Estimated by a model fitted to DFT

SrHg(110)/CuGaSe₂(101) was studied in ML-estimated r2SCAN+rVV10 (remark: this method failed a lab check: work of separation), where its W_sep equals 1.44 J m-2.